- K3LaBi2O6 (potassium lanthanum bismuth oxide) [C2/m]: ML-r²SCAN total intensity of the IR-active modes 8858 km/mol
- BeCu4GeO17P4 [P42_12]: ML-r2SCAN and HSE06 total intensity of the IR-active modes 19965 km/mol
- PbTiF5 [C2/c]: ML-r2SCAN+U and HSE06 total intensity of the IR-active modes 3279 km/mol
- ZnIn2Se3S [P1]: ML-r2SCAN+rVV10 and r2SCAN total intensity of the IR-active modes 1483 km/mol
- Ag2ScDyS4 (silver scandium dysprosium sulfide) [I-4]: ML-r²SCAN total intensity of the IR-active modes 3030 km/mol
- BiGdO2I2 [P4mm]: ML-r2SCAN and PBEsol+U total intensity of the IR-active modes 4419 km/mol
- SrAc2MnS5 (strontium actinium manganese sulfide) [I4/mcm]: ML-r2SCAN and PBEsol+U total intensity of the IR-active modes 3908 km/mol
- CoH3 [P63/m]: ML-r2SCAN+rVV10 and r2SCAN total intensity of the IR-active modes 3496 km/mol
- Ag2ScTlS4 (silver scandium thallium sulfide) [I-4]: ML-r²SCAN total intensity of the IR-active modes 2563 km/mol
- Zn3O2Se [Cmc2_1]: ML-r²SCAN total intensity of the IR-active modes 2679 km/mol
- Sr3CrIn3S9 [R-3]: ML-r2SCAN+U and HSE06 total intensity of the IR-active modes 6393 km/mol
- V2KNaO4F4 [P2_1/c]: ML-r²SCAN total intensity of the IR-active modes 6660 km/mol
- Sr3Sc2Pd4O14 (strontium scandium palladium oxide) [P321]: ML-r²SCAN total intensity of the IR-active modes 16037 km/mol
- Ba2PdV2O7 (barium palladium vanadium oxide) [P-42_1m]: ML-r2SCAN and HSE06 total intensity of the IR-active modes 9635 km/mol
- VCsAs2S7 [C2]: ML-r2SCAN and HSE06 total intensity of the IR-active modes 2719 km/mol
- Cd11Te3Se9S [R3m]: ML-r2SCAN+rVV10 and r2SCAN total intensity of the IR-active modes 3096 km/mol
- Ra6Al6Si3Sn2O25 [P321]: ML-r²SCAN total intensity of the IR-active modes 23627 km/mol
- CuSrGe4O10 [P4/ncc]: ML-r2SCAN and HSE06 total intensity of the IR-active modes 9243 km/mol
- SrTl9TeMo3F23 [C2/c]: ML-r2SCAN+U and HSE06 total intensity of the IR-active modes 8877 km/mol
- InGaF4 [C2/m]: ML-r2SCAN+U and HSE06 total intensity of the IR-active modes 1797 km/mol
- SrMn2As2O8 [R-3]: ML-r2SCAN+U and HSE06 total intensity of the IR-active modes 6916 km/mol
- Sm2CdPdO6 (samarium cadmium palladium oxide) [P2_1/c]: ML-r²SCAN total intensity of the IR-active modes 7086 km/mol
- Ba3Sr3Gd2In2Te12 [P1]: ML-r2SCAN+rVV10 and HSE06 total intensity of the IR-active modes 2973 km/mol
- MgO2Br2 [Pnma]: ML-r²SCAN total intensity of the IR-active modes 1243 km/mol